Machine-learning estimates, not calculations

At the estimated HSE06 level, the first-neighbour pair formed by the O monovacancy and Ge on the Zn sublattice in wurtzite ZnO [P63mc] shows a binding energy for Ge_Zn(+2) + v_O(+2) → Ge_Zn–v_O(+4) of -1.93 eV. According to ML-predicted HSE06, one Be atom in an interstitial position in the first coordination shell of the C-on-Si substitution in c-Si has a binding energy when E_F lies at the valence band's top of -0.11 eV. According to ML-estimated HSE06, the Ag_Ga-Ni_i pair in hexagonal GaN (remark: shallow levels aren't counted) has a thermodynamic +1/0 level above the valence band of 0.49 eV. According to surrogate HSE06, a defect pair of the vanadium interstitial and calcium incorporated on the zirconium sublattice in monoclinic zirconium oxide (remark: shallow levels aren't counted) has a transition level ε(+/3+) measured from the VBM of 0.61 eV. According to surrogate HSE06, C at an interstitial site as a nearest neighbour of Cu substituting for Be in wurtzite BeO [P63mc] has a binding energy of the pair in charge state -2 of 0.51 eV. At the estimated HSE06 level, the Mg_Ga-Mo_Ga pair in beta-Ga2O3 [C2/m] shows a complex binding energy with E_F at mid-gap of 0.84 eV. According to ML-HSE06, Mg substituting for B next to an extra, interstitial F atom in c-BN has a binding energy for all-neutral constituents of 2.78 eV. According to ML-HSE06, a vacant Si site paired with a K_i interstitial in β-Si3N4 has an energy gain upon v_Si(-2) + K_i(+1) → v_Si–K_i(-1) of 3.28 eV. At the estimated HSE06 level, the first-neighbour pair formed by P at a site normally held by O and the C_Hf substitutional defect in monoclinic HfO2 [P21/c] (remark: shallow levels aren't counted) shows a ε(-3/-5) referenced to the valence band edge of 5.49 eV. According to surrogate HSE06, C at a site normally held by N next to Zn at a site normally held by Al in w-AlN has a complex binding energy for total charge +4 of 3.58 eV. At the ML-HSE06 level, interstitial Mn next to substitutional S on the C site in C [Fd-3m] shows a binding energy of the complex formed via S_C(0) + Mn_i(-1) → S_C–Mn_i(-1) of 3.34 eV. At the ML-HSE06 level, Mn at a site normally held by La next to Y on the La sublattice in hexagonal La2O3 [P-3m1] (remark: shallow levels aren't counted) shows a -2/-3 thermodynamic level (from VBM) of 5 eV. According to ML-HSE06, a Ga atom occupying a Si site paired with Y on the Si site in α-quartz SiO2 (remark: shallow levels aren't counted) has a ε(0/-1) above the valence band maximum of 1.96 eV. At the ML-estimated HSE06 level, a P atom occupying a Si site next to a S atom occupying a C site in 3C-SiC shows a binding energy (positive if they attract) (Fermi level at the conduction band's bottom) of -0.18 eV. According to estimated HSE06, Sn-site Be with an adjacent Sn vacancy with charge -6 in SnO2 (rutile) has a migration barrier of 1.83 eV. According to ML-HSE06, La occupying one Zn site and an interstitial Zn atom on neighbouring sites in zinc-blende ZnSe [F-43m] has a complex binding energy with E_F at mid-gap of -0.59 eV.